Rough figures, taken from calculations and perturbed at random.

Property: change in the band-edge discontinuities (Ge side minus Si side); system: lead substituted for germanium or silicon at the interface of Ge grown on Si(110) (areal density 1.59 × 10¹⁴ cm⁻²); approximate DFT-HSE06 value: -0.01 eV.
The band offset shift (Al0.25Ga0.75As − GaAs) that approximate DFT-r2SCAN assigns to interstitial Cl at the Al0.25Ga0.75As/GaAs(001) interface (areal density 1.56 × 10¹⁴ cm⁻²) is about 0.0 eV.
For reference, the approximate DFT-r2SCAN band offset shift (In0.5Al0.5As − InP) for As- or P-site N at the In0.5Al0.5As-on-InP(001) interface (areal density 1.43 × 10¹⁴ cm⁻²) is -0.03 eV.
We report the approximate DFT-HSE06 band offset shift (AlAs − GaAs) for O in place of As at the interface of AlAs on GaAs(001) (1.56×10¹⁴ per cm²) (remark: a nearly equal site gives another shift) as 0.02 eV.
The approximate DFT-r2SCAN result for the band offset shift (Al0.25Ga0.75As − GaAs) of In in place of Al or Ga at the interface of Al0.25Ga0.75As on GaAs(001) (0.78×10¹⁴ per cm²) is about 0.04 eV.
Using approximate DFT-r2SCAN, we find that the change in ΔE_v and ΔE_c (Si0.5Ge0.5 − Si) for an interfacial Pb_Ge or Pb_Si defect in the Si0.5Ge0.5/Si(001) heterostructure (areal density 0.84 × 10¹⁴ cm⁻²) (remark: the alloy is an ordered stand-in) is about 0.02 eV.
The value we adopt for the approximate DFT-HSE06 change in ΔE_v and ΔE_c (Si0.5Ge0.5 − Ge) of tin replacing germanium or silicon at the interface of Si0.5Ge0.5 grown on (001)-oriented germanium (areal density 1.55 × 10¹⁴ cm⁻²) (remark: the alloy is an ordered stand-in) is -0.01 eV.
Within approximate DFT-HSE06, the change in ΔE_v and ΔE_c (Si0.5Ge0.5 − Si) for an interfacial Pb_Ge or Pb_Si defect in the Si0.5Ge0.5/Si(110) heterostructure (areal density 1.19 × 10¹⁴ cm⁻²) (remark: the alloy is an ordered stand-in) comes to -0.01 eV.
With approximate DFT-r2SCAN, the change in the band-edge discontinuities (silicon minus Si0.75Ge0.25) for N substituting for Ge or Si at the Si/Si0.75Ge0.25(001) interface (areal density 0.83 × 10¹⁴ cm⁻²) (remark: another sort of site lies lower; the alloy is an ordered stand-in; a nearly equal site gives another shift) is 0.0 eV.
Our approximate DFT-r2SCAN estimate of the band offset shift (In0.25Ga0.75N − GaN) for P in place of N at the interface of In0.25Ga0.75N on GaN(0001) (2.85×10¹⁴ per cm²) is -0.12 eV.
Evaluating the change in ΔE_v and ΔE_c (Si0.5Ge0.5 − Si) for Pb in place of Ge or Si at the interface of Si0.5Ge0.5 on Si(001) (0.84×10¹⁴ per cm²) (remark: the alloy is an ordered stand-in) with approximate DFT-r2SCAN gives about 0.0 eV.
The approximate DFT-HSE06 value of the band offset shift (In0.5Al0.5As − In0.5Ga0.5As) for O in place of As at the interface of In0.5Al0.5As on In0.5Ga0.5As(001) (1.44×10¹⁴ per cm²) is 0.0 eV.
The band offset shift (In0.5Al0.5As − InP) for As- or P-site N at the In0.5Al0.5As-on-InP(001) interface (areal density 1.43 × 10¹⁴ cm⁻²), according to approximate DFT-HSE06, is -0.01 eV.
Going by approximate DFT-r2SCAN, the change in ΔE_v and ΔE_c (GaP − Si) for Ge substituting for Si at the interface between GaP and the Si(001) substrate (areal density 0.84 × 10¹⁴ cm⁻²) should be 0.00 eV.
Approximate DFT-r2SCAN change in ΔE_v and ΔE_c (Si0.75Ge0.25 − Si) for O as an interstitial at the interface of Si0.75Ge0.25 on Si(001) (0.84×10¹⁴ per cm²) (remark: the alloy is an ordered stand-in; a nearly equal site gives another shift): about 0.0 eV.
The approximate DFT-r2SCAN change in ΔE_v and ΔE_c (Si0.5Ge0.5 − Si) for an interfacial Pb_Ge or Pb_Si defect in the Si0.5Ge0.5/Si(001) heterostructure (areal density 0.84 × 10¹⁴ cm⁻²) (remark: the alloy is an ordered stand-in) is 0.00 eV.
